Y3Ge5 deposited on indium phosphide (110) by ML-DFT (r2SCAN) → interface energy -0.19 J/m²
cobalt monosilicide deposited on c-BN (110) by ML-DFT (r2SCAN) → interface energy 4.30 J/m²
ZrOs deposited on 4H-SiC (0001) by ML-DFT (r2SCAN) → interface energy 2.03 J/m²
Zr2Ag deposited on gallium nitride (0001) by ML-DFT (r2SCAN) → interface energy -0.62 J/m²
TiPt8 deposited on diamond (110) by ML-DFT (r2SCAN) → interface energy 4.04 J/m²
Au3In deposited on 3C-SiC (100) by ML-DFT (r2SCAN) → interface energy 1.12 J/m²
ditungsten boride deposited on silicon (100), with segregated N by ML-DFT (r2SCAN) → interface energy 1.42 J/m²
RhSn deposited on 4H-SiC (0001) by ML-DFT (r2SCAN) → interface energy 1.34 J/m²
dinickel germanide deposited on AlGaAs2 (110) by ML-DFT (r2SCAN) → interface energy 1.08 J/m²
ZrRuSi deposited on zinc oxide (0001) by ML-DFT (r2SCAN) → interface energy -2.35 J/m²
HfNi2Ga deposited on diamond (111) by ML-DFT (r2SCAN) → interface energy 3.07 J/m²
dinickel germanide deposited on aluminum nitride (000-1) by ML-DFT (r2SCAN) → interface energy 2.18 J/m²
Yb3Ge5 deposited on silicon (100), with segregated As by ML-DFT (r2SCAN) → interface energy 0.68 J/m²
platinum ditelluride deposited on gallium arsenide (100) by ML-DFT (r2SCAN) → interface energy 0.65 J/m²
Nb5Te4 deposited on CdZnTe2 (110) by ML-DFT (r2SCAN) → interface energy 0.49 J/m²
LaPd3 on InP(110) by ML-DFT (r2SCAN) → interface energy -0.10 J/m²